DyFe4Sb12 (dysprosium iron antimonide)'s ML-estimated polycrystalline bulk modulus is 86 gigapascals.